These calculated values have been blurred a little, so none is exact

monoclinic ZrO2 in P21/c, N-on-O substitution with the Sc-on-Zr substitution as its nearest neighbour | approximate HSE06 | +2/+1 charge-state transition energy above the VBM: 1.89 eV
Hf0.5Zr0.5O2 in hafnia's polar orthorhombic form, with Hf and Zr in alternate (001) planes, vacancy of Hf next to interstitial H | approximate HSE06 (remark: the host may rearrange around v_Hf–H_i(+2); a lower state of v_Hf–H_i(+2) may be missing; the host may rearrange around v_Hf–H_i(+1)) | transition level for +2/+1 relative to the VBM: 0.85 eV
c-In2O3, N_O-Sn_In complex | approximate HSE06 (remark: the host may rearrange around N_O–Sn_In(+3)) | energy of the +3/+2 transition above the valence band top: 0.91 eV
polar orthorhombic HfO2, complex of a Ti_Hf substitution and a vacancy on the O site | approximate HSE06 | (-2/-4) level measured from the valence band maximum: 4.71 eV
diamond (C), As_C-V_C pair | approximate HSE06 | +1/0 ionization level above the VBM: 0.97 eV
molybdenite (MoS2) in P63/mmc, F substituting for S directly beside substitutional Cl on the S site | approximate HSE06 (remark: Cl_S–F_S(+2) has its parts in two layers) | +2/+1 level relative to the VBM: 0.32 eV
wurtzite AlN, complex of C at a N site and a vacancy on the Al site | approximate HSE06 (remark: C_N–v_Al(+4) can rearrange into a lower defect; C_N–v_Al(+4) may not be converged; C_N–v_Al(+3) can rearrange into a lower defect; C_N–v_Al(+3) may not be converged; C_N–v_Al can rearrange into a lower defect) | position of the +4/+3 level above the VBM: 0.86 eV
beta-Ga2O3, F atom occupying an O site paired with a Li_Ga substitution | approximate HSE06 | transition level for 0/-1 relative to the VBM: 1.5 eV
zinc-blende GaAs, Cu-on-Ga substitution with the H_i defect as its nearest neighbour | approximate HSE06 | position of the 0/-1 level above the VBM: 0.19 eV
α-Al2O3 in R-3c, Cl replacing an O atom next to a Mg atom occupying an Al site | approximate HSE06 | position of the +2/0 level above the VBM: 0.34 eV
3C-SiC in F-43m, C_Si-V_Si complex | approximate HSE06 (remark: C_Si–v_Si can rearrange into a lower defect) | ε(0/-1) referenced to the valence band edge: 2.1 eV
C-type Sc2O3, Zr_Sc substitution beside substitutional F on the O sublattice | approximate HSE06 | transition level above valence band (+1/0): 5.31 eV
bixbyite Y2O3, Ge_Y-O_i pair | approximate HSE06 | position of the +2/+1 level above the VBM: 1.07 eV
wurtzite GaN, 1NN complex of substitutional C on the Ga site with one F atom in place of a host N atom | approximate HSE06 | transition level above valence band (+3/+2): 1.45 eV
hafnon (HfSiO4), Si on the Hf site beside a F_O substitution | approximate HSE06 | transition level above valence band (+2/+1): 0.42 eV
diamond cubic Si, Sn_Si-Zn_Si pair | approximate HSE06 (remark: at or just beyond a band edge in HSE06) | +1/0 level, VBM-referenced: 0.12 eV